3C-SiC (110)/LaRh3 interface by ML-r2SCAN → specific interfacial energy 1.3 J m⁻²